Machine-learning estimates, not calculations

ML-r2SCAN+rVV10 predicts that tetragonal Ti<sub>5</sub>Si<sub>4</sub>(101) deposited on monazite-type LaVO<sub>4</sub>(001) (remark: this method failed a lab check: work of separation) has a work of separation W<sub>sep</sub> of 1.3 J/m^2.
ML-r2SCAN+rVV10 predicts that rhombohedral MoB<sub>2</sub>(10-11) deposited on rhombohedral Cs<sub>2</sub>O(10-14) (remark: this method failed a lab check: work of separation) has a work of separation W<sub>sep</sub> of 0.7 J/m^2.
ML-r2SCAN+rVV10 predicts that CsCl-type NdCd(111) deposited on orthorhombic LaGaO<sub>3</sub>(110) (remark: this method failed a lab check: work of separation) has a work of separation W<sub>sep</sub> of 2.2 J/m^2.
ML-r2SCAN+rVV10 predicts that Pm-3m FeCo(110) on I-42d ZnSnAs2(110) (remark: this method failed a lab check: work of separation) has a work of separation W<sub>sep</sub> of 2.5 J/m^2.
ML-r2SCAN+rVV10 predicts that P63/mmc Ti3Al(10-10) on Pnma LaGaO3(110) (remark: this method failed a lab check: work of separation) has a work of separation W<sub>sep</sub> of 3.2 J/m^2.
ML-r2SCAN+rVV10 predicts that P63/mcm Hf5Ge3(10-10) on P4/mmm CoPt(100) has a work of separation W<sub>sep</sub> of 4.7 J/m^2.
ML-r2SCAN+rVV10 predicts that Pnnm OsAs2(101) on P-4m2 AlInAs2(100) [zincblende (110)] has a work of separation W<sub>sep</sub> of 1.6 J/m^2.
ML-r2SCAN+rVV10 predicts that C40 NbGe<sub>2</sub>(10-10) deposited on half-Heusler LiZnP(110) (remark: this method failed a lab check: work of separation) has a work of separation W<sub>sep</sub> of 1.5 J/m^2.
ML-r2SCAN+rVV10 gives Im-3m W(100) on Fm-3m BaO(100) (remark: this method failed a lab check: work of separation) a work of separation W<sub>sep</sub> of 1.5 J/m^2.
ML-r2SCAN+rVV10 predicts that cubic Ir(100) deposited on tetragonal TiAl<sub>3</sub>(101) has a work of separation W<sub>sep</sub> of 5.2 J/m^2.
ML-r2SCAN+rVV10 predicts that cubic LaNi<sub>2</sub>(100) deposited on orthorhombic CuTe(001) has a work of separation W<sub>sep</sub> of 1.6 J/m^2.
ML-r2SCAN+rVV10 predicts that CsCl-type SmRh(100) deposited on pyrochlore Bi<sub>2</sub>Ru<sub>2</sub>O<sub>7</sub>(110) has a work of separation W<sub>sep</sub> of 4.4 J/m^2.
ML-r2SCAN+rVV10 gives C15 LuIr<sub>2</sub>(110) deposited on C49 ZrSi<sub>2</sub>(010) a work of separation W<sub>sep</sub> of 4.9 J/m^2.
ML-r2SCAN+rVV10 gives α-Al(100) deposited on fcc Pd(100) a work of separation W<sub>sep</sub> of 5.6 J/m^2.
ML-r2SCAN+rVV10 gives Ni<sub>2</sub>B(101) with a Ca(001) overlayer (remark: this method has passed no lab check, and failed one on pairs that react) a work of separation W<sub>sep</sub> of 2.8 J/m^2.
ML-r2SCAN+rVV10 gives hexagonal AlB<sub>2</sub>(0001) deposited on cubic Laves phase HfMo<sub>2</sub>(111) a work of separation W<sub>sep</sub> of 6.2 J/m^2.
ML-r2SCAN+rVV10 gives orthorhombic SrSnO<sub>3</sub>(010) deposited on hexagonal WSe<sub>2</sub>(0001) a work of separation W<sub>sep</sub> of 0.5 J/m^2.
ML-r2SCAN+rVV10 predicts that HfGeO<sub>4</sub>(001) with an Al<sub>3</sub>Sc(111) overlayer (remark: this method failed a lab check: a work of adhesion's change between two substrates) has a work of separation W<sub>sep</sub> of 1.5 J/m^2.
ML-r2SCAN+rVV10 gives cubic Ca(110) deposited on cubic TmMg(100) a work of separation W<sub>sep</sub> of 1.6 J/m^2.
ML-r2SCAN+rVV10 gives MoN(0001) with a Ni(001) overlayer (remark: this method has passed no lab check, and failed one on pairs that react) a work of separation W<sub>sep</sub> of 3.9 J/m^2.
ML-r2SCAN+rVV10 gives Fm-3m TbAs(100) on I4/mcm Hf2Si(001) a work of separation W<sub>sep</sub> of 2.6 J/m^2.
ML-r2SCAN+rVV10 predicts that orthorhombic Zr<sub>2</sub>Se(010) deposited on monoclinic Ba<sub>2</sub>Bi<sub>2</sub>O<sub>5</sub>(100) (remark: this method failed a lab check: work of separation) has a work of separation W<sub>sep</sub> of 2 J/m^2.
ML-r2SCAN+rVV10 predicts that perovskite Ti<sub>3</sub>AlN(111) deposited on fcc Pt(110) has a work of separation W<sub>sep</sub> of 5.8 J/m^2.
ML-r2SCAN+rVV10 predicts that CaO(110) with a Ce(111) overlayer (remark: this method failed a lab check: a work of adhesion's change between two substrates) has a work of separation W<sub>sep</sub> of 1.8 J/m^2.